# Predictions of a model fitted to DFT for real and hypothetical materials

When orthorhombic intermetallic TaRuFePd (space group Pmmm, #47) is calculated with ML-DFT (r2SCAN), the single-crystal elastic constant C33 is 324 GPa. We ran ML-DFT (r2SCAN) on monoclinic Ag2CoGeS4 (space group Pc, #7) and found that its single-crystal elastic constant C33 is 96 GPa. We ran ML-DFT (r2SCAN) on Rh2MgIn2 (space group Immm) and found that its single-crystal elastic constant C33 is 180 GPa. We ran ML-r2SCAN+rVV10 and r2SCAN on trigonal ordered Ca4Zn0.5Cd0.5Te5 (space group P3m1, #156) and found that its single-crystal elastic constant C33 is 48 GPa. We ran ML-r2SCAN+rVV10 on rhombohedral ScGeSe (space group R-3m, #166) and found that its single-crystal elastic constant C33 is 56 GPa. When rhombohedral lanthanum magnesium cobalt oxide La2MgCoO6 (space group R-3, #148) is calculated with ML-r2SCAN+U, the single-crystal elastic constant C33 is 274 GPa. We ran ML-r2SCAN+U on monoclinic sodium scandium tetrafluoride (space group P21/c, #14) and found that its single-crystal elastic constant C33 is 96 GPa. When tetragonal Mo8Si15S (space group P4mm, #99) is calculated with ML-DFT (r2SCAN), the single-crystal elastic constant C33 is 453 GPa. We ran ML-DFT (r2SCAN) on tetragonal dysprosium yttrium indium carbide DyY2InC (space group P4/mmm, #123) and found that its single-crystal elastic constant C33 is 183 GPa. When CoPdN (space group Fdd2) is calculated with ML-DFT (r2SCAN), the single-crystal elastic constant C33 is 275 GPa. We ran ML-r2SCAN+U+rVV10 on orthorhombic molybdenum oxydichloride (space group Immm, #71) and found that its single-crystal elastic constant C33 is 50 GPa. We ran ML-r2SCAN+rVV10 on tetragonal intermetallic BaCoSn (space group P4/nmm, #129) and found that its single-crystal elastic constant C33 is 39 GPa.